Ba2Pd5Ga5 in Pmmm by ML-r²SCAN -> intraband plasma frequency 4.4 eV
monoclinic Rh8PdPt2 in C2/m by ML-r²SCAN (remark: without LO-TO splitting) -> highest optical phonon frequency at Γ 235 cm⁻¹
cubic Ca3CdTe4 in P-43m, calcium interstitial migration, ion charge: 2, path: the easiest by ML-HSE06 on a learned potential's paths -> activation energy for migration 0.6 eV
Ba0.5Pb0.5Hf0.25Ti0.75O3–BiInO3 heterointerface grown on Ca0.5Pb0.5SnO3(001) by an ML model of a dielectric-dependent hybrid + spin-orbit coupling (remark: this method failed a lab check) -> conduction band lineup (second layer measured from the first layer) 1.0 eV
tetragonal MgPd5As2 in I4/mmm by ML-r²SCAN -> E_f -0.4 eV per atom
monoclinic CoGa2F9 (20-1) surface in C2/m, from the bulk band edges by ML-r²SCAN -> ionization energy 10.8 eV
Sc4Ni3Ru in P4/mmm, (111) surface by ML-r²SCAN -> specific surface energy 1.8 J/m^2
PbHfO3–LaLu0.75Y0.25O3 heterointerface grown on NdScO3(001) by an ML model of a dielectric-dependent hybrid + spin-orbit coupling (remark: this method failed a lab check) -> valence band lineup (first layer measured from the second layer) 0.3 eV
In0.4375Ga0.5625As/InAs on GaAs(001) by ML-HSE06 + spin-orbit coupling (remark: this method failed a lab check) -> valence band lineup (first layer measured from the second layer) -0.2 eV
rhombohedral thallium bismuth sulfide in R-3m, S_Tl by ML-r2SCAN+rVV10 with HSE06 band edges (remark: further charges may be stable) -> (+/0) donor level above the valence band 0.3 eV
Fr2Sb3 in Fmmm by ML-HSE06 -> high-frequency dielectric constant 6.6
triclinic La6HfMg4Sc3 (01-1) surface in P-1 by ML-r²SCAN -> specific surface energy 0.9 J/m^2
monoclinic KLiGa2S2Cl4 (100) surface in C2/c by ML-r²SCAN -> specific surface energy 0.1 J/m^2
tetragonal cobalt monosulfide in P42/m, O_S, under the most favorable growth conditions for the defect by ML-r2SCAN with HSE06 band edges (remark: further charges may be stable) -> formation energy with the Fermi level at midgap 0.9 eV
orthorhombic Ca3La3Zr8Ge8 in Cmm2 by ML-r²SCAN -> shear modulus G 50 GPa
orthorhombic BaCaDy4O8 (001) surface in Pmc21 by ML-r²SCAN -> specific surface energy 1.1 J/m^2
tetragonal ZrSiSe (001)/orthorhombic SrNb6O16 (010) interface by ML-r2SCAN+rVV10 with HSE06 band edges (remark: this method failed a lab check) -> E_c − E_F at the interface 0.5 eV
orthorhombic ZnTe3O8 (010) surface in Iba2 by ML-r2SCAN+U -> specific surface energy 0.7 J/m^2
monoclinic CrO(TeO4) in C2/c by ML-r²SCAN -> electron effective mass 2.1 m0
NaMo3O9F in Cc by ML-HSE06 -> estimated energy gap 3.7 eV
tetragonal ZnGa2S4 (100)/tetragonal Cu2CdSnS4 (103) stack by ML-r2SCAN+rVV10 (remark: this method failed a lab check) -> work of separation 1.0 J/m^2
Fe7Pd3 in C2/m, (001) surface by ML-r²SCAN -> specific surface energy 1.9 J/m^2
rhombohedral ZnIn4As4S in R3m, V_Zn, under the most favorable growth conditions for the defect by ML-r2SCAN+rVV10 with HSE06 band edges (remark: further charges may be stable) -> formation energy with the Fermi level at midgap 1.4 eV
In3GeTe4IBr2 in P-1 by ML-r2SCAN+rVV10 -> K_0 16 GPa
I-4 Hg2GeSe4(001) on P63/mmc BaNiO3(10-10) by ML-r2SCAN+rVV10 with HSE06 band edges -> valence band lineup (film measured from the substrate) 1.1 eV
tetragonal LaDy8PaSn6O28 (211) surface in P4/mmm by ML-r²SCAN -> specific surface energy 1.5 J/m^2
alpha-chromium metal, dilute limit of Te doping by ML-r²SCAN -> E_sol relative to the pure solute element 2.2 eV
orthorhombic La3TaO7 (100) on a cubic Ge (100) substrate by ML-r2SCAN+rVV10 with HSE06 band edges -> valence band lineup (film measured from the substrate) -3.3 eV
Ba4SbPO in Cmcm, at 300 K by ML-r²SCAN -> k_L (no isotope scattering) 1.0 W m-1 K-1
amorphous Se78La22 oxynitride with 17% N by an ML model of a learned potential -> mass density ρ_m 4.3 g/cm³
aluminum containing dissolved oxygen at 400 kelvin by ML-r²SCAN -> ΔG_seg (bulk → GB) -0.4 eV
orthorhombic CsSiH3 in Pnma by ML-r²SCAN -> hole effective mass 2.2 m0